Estimated by a model fitted to DFT

Q: What does ML-predicted HSE06 hybrid DFT give for the Ni interstitial paired with the vanadium interstitial in baddeleyite-type HfO2?
A: The association energy for Fermi level in the middle of the gap (isolated defects minus complex) is -0.18 eV.